Estimates, from a fitted model

# ML-estimated Debye temperature θ_D [K]; ML-estimated enthalpy of formation [eV/atom]; ML-estimated mean atomic volume [Å^3]; ML-estimated Young's modulus [GPa]; ML-estimated melting point [kelvin]
ZrP1.67S0.33 478, -1.2, 17.19, 189, 1786
Ce0.85Pr0.15 133, -0.07, 33.8, 32.9, 823
Ni0.784Pd0.196Ru4Sb12.08 275, -0.22, 22.2, 142, 1230
NdDy6CoRe6O24 399, -2.7, 12.48, 191, 1921
La2Cd 157, -0.23, 32.8, 43.9, 1082
OsBi 189, 0.38, 20.8, 138, 1413
RhCoSb 303, -0.29, 15.09, 159, 1386
EuSi3Pd 341, -0.64, 18.23, 130, 1398